ML-estimated fundamental gap [BiMoP2O9] = 1.8 eV
Similarly, the ML-estimated fundamental gap of Cs3In2I9 is 2.36 eV.